Surrogate-model predictions

At the surrogate HSE06 level, an O_i-Mo_Ga pair in monoclinic gallium oxide (remark: shallow levels aren't counted) shows a (+2/+3) charge transition level above the VBM of 1.15 eV. At the ML-estimated HSE06 level, a Pd_Si-In_Si pair in silicon-I (remark: shallow levels aren't counted) shows a (-1/0) charge transition level above the VBM of 0.76 eV. According to ML-predicted HSE06, a Zr_Al-Mo_Al pair in α-alumina (R-3c, no. 167) (remark: shallow levels aren't counted) has a (-2/-1) charge transition level above the VBM of 7.26 eV. According to ML-HSE06, a F_i-Ca_Zr pair in HZO (Pc, no. 7) (modeled as an ordered alloy) (remark: shallow levels aren't counted) has a (-1/0) charge transition level above the VBM of 1.03 eV. According to surrogate HSE06, a F_i-Sb_Sn pair in cassiterite (tin dioxide) (remark: shallow levels aren't counted) has a (0/+1) charge transition level above the VBM of 0.52 eV. According to ML-estimated HSE06, Mo on B's site next to Zn on B's site in h-BN (P63/mmc) (remark: shallow levels aren't counted) has a (+1/+2) charge transition level above the VBM of 1.29 eV. At the ML-estimated HSE06 level, a V_Si-Sr_Si pair in 4H-silicon carbide (remark: shallow levels aren't counted) shows a (-1/0) charge transition level above the VBM of 1.61 eV. According to surrogate HSE06, a Zn_Zr-N_O pair in monoclinic zirconia (P21/c, no. 14) (remark: shallow levels aren't counted) has a (+2/+3) charge transition level above the VBM of 1.36 eV. According to ML-estimated HSE06, a C_i-F_C pair in cubic diamond (carbon) (remark: shallow levels aren't counted) has a (-2/-1) charge transition level above the VBM of 5.03 eV. According to ML-estimated HSE06, a Be_i-As_N pair in wurtzite aluminum nitride (P63mc, no. 186) (remark: shallow levels aren't counted) has a (+2/+4) charge transition level above the VBM of 0.11 eV. At the surrogate HSE06 level, a K_i-Nb_Hf pair in monoclinic hafnium oxide (P21/c, no. 14) (remark: shallow levels aren't counted) shows a (+1/+2) charge transition level above the VBM of 3.5 eV. According to ML-HSE06, a Fe_i-Ti_Si pair in beta-silicon nitride (remark: shallow levels aren't counted) has a (-2/-1) charge transition level above the VBM of 5.11 eV. At the estimated HSE06 level, a Ge_In-Ag_In pair in c-indium oxide (remark: shallow levels aren't counted) shows a (-1/0) charge transition level above the VBM of 1.17 eV. At the ML-predicted HSE06 level, a Mn_i-Cl_i pair in zincite (zinc oxide) (remark: shallow levels aren't counted) shows a (+2/+3) charge transition level above the VBM of 0.99 eV. According to surrogate HSE06, a Cu_i-La_B pair in cubic boron arsenide (remark: shallow levels aren't counted) has a (-1/+1) charge transition level above the VBM of 1.71 eV. At the ML-predicted HSE06 level, a Cd_Zn-Be_In pair in IGZO (P2/m, no. 10) (modeled as an ordered alloy) (remark: shallow levels aren't counted) shows a (0/+1) charge transition level above the VBM of 0.43 eV. According to ML-HSE06, Ta on Ga's site next to Zr on Ga's site in CuAu-I ordered InGaAs2 (P-4m2) (an ordered alloy) (remark: shallow levels aren't counted) has a (+2/+3) charge transition level above the VBM of 0.11 eV. At the ML-HSE06 level, a Sr_Si-N_O pair in sinoite (disilicon dinitride oxide) (remark: shallow levels aren't counted) shows a (-3/-2) charge transition level above the VBM of 4.08 eV. At the ML-HSE06 level, a Nb_Mo-La_Mo pair in 2H-molybdenum disulfide (remark: shallow levels aren't counted) shows a (-2/-1) charge transition level above the VBM of 0.78 eV. According to ML-HSE06, a H_i-Ge_Si pair in zinc-blende SiGe (modeled as an ordered alloy) (remark: shallow levels aren't counted) has a (-1/+1) charge transition level above the VBM of 0.49 eV. At the ML-HSE06 level, interstitial Fe next to interstitial H in α-quartz SiO2 (P3221) (remark: shallow levels aren't counted) shows a (0/+1) charge transition level above the VBM of 4.81 eV. At the estimated HSE06 level, a Zn_Ge-Fe_Ge pair in alpha-quartz germanium dioxide (remark: shallow levels aren't counted) shows a (0/+1) charge transition level above the VBM of 1.12 eV.